# Surrogate-model predictions for real and hypothetical materials

ML-r2SCAN meta-GGA run on Zr [P63/mmc], dilute Ru solute finished: heat of solution from its element = 0.43 eV
ML-r2SCAN+rVV10 run on BiYTeO6 [Pm], (100) surface finished: surface energy = 1.03 J/m2
ML-r2SCAN with HSE06 band edges run on NbIr/AlGaN2(000-1) stack (remark: this method failed a lab check) finished: electron barrier = 1.58 eV
ML-r2SCAN meta-GGA run on Mo3Ge/GaAs(110) stack finished: interface energy = 1.47 J/m²